Surrogate-model predictions

We ran ML-predicted r²SCAN+rVV10 on Fe3O4 (100) (Fd-3m) grown on AgCoO2 (10-10) (P6_3/mmc) (remark: this method failed a lab check: work of separation) and found that its work of separation W_sep is 1.69 J m⁻².

When Ir (001) on TiC (001) is calculated with ML-predicted r²SCAN+rVV10 (remark: this method has passed no lab check, and failed one on pairs that react), the work of separation W_sep is 3.97 J m⁻².

When HfSiO4 (110) (I4_1/amd) grown on CaS (100) (Fm-3m) is calculated with ML-predicted r²SCAN+rVV10, the work of separation W_sep is 0.45 J m⁻².

When SrWO4 (001) (I4_1/a) grown on Ag2O (100) (Pn-3m) is calculated with ML-predicted r²SCAN+rVV10, the work of separation W_sep is 0.86 J m⁻².

When Tb (10-11) (P6_3/mmc) grown on Rb2O (111) (Fm-3m) is calculated with ML-predicted r²SCAN+rVV10 (remark: this method failed a lab check: work of separation), the work of separation W_sep is 0.86 J m⁻².

We ran ML-predicted r²SCAN+rVV10 on PdSi (101) (Pnma) grown on TaGe2 (0001) (P6_222) and found that its work of separation W_sep is 2.52 J m⁻².

We ran ML-predicted r²SCAN+rVV10 on Co2MnGe (111) (Fm-3m) grown on Rb2PbCl6 (111) (Fm-3m) (remark: this method failed a lab check: work of separation) and found that its work of separation W_sep is 1.77 J m⁻².

We ran ML-predicted r²SCAN+rVV10 on Cu (110) (Fm-3m) grown on YI3 (0001) (R-3) (remark: this method failed a lab check: work of separation) and found that its work of separation W_sep is 0.42 J m⁻².

When SrHg (100) (Pm-3m) grown on TmIn3 (100) (Pm-3m) is calculated with ML-predicted r²SCAN+rVV10, the work of separation W_sep is 1.62 J m⁻².

When Al (100) (Fm-3m) grown on PrMg2 (111) (Fd-3m) is calculated with ML-predicted r²SCAN+rVV10, the work of separation W_sep is 2.13 J m⁻².

We ran ML-predicted r²SCAN+rVV10 on B6As (10-11) (R-3m) grown on RbH (110) (Fm-3m) and found that its work of separation W_sep is 1.25 J m⁻².

When Cd (0001) (P6_3/mmc) grown on InPS4 (100) (I-4) is calculated with ML-predicted r²SCAN+rVV10 (remark: this method failed a lab check: work of separation), the work of separation W_sep is 0.46 J m⁻².